Values estimated by a neural network (not calculations):

[ML-r2SCAN meta-GGA] vanadium disilicide/β-Ga₂O₃(100) stack: interface energy = 0.93 J/m²
[ML-r2SCAN meta-GGA] Hf₃Rh₅/zinc sulfide (110) stack: interface energy = 0.84 J/m²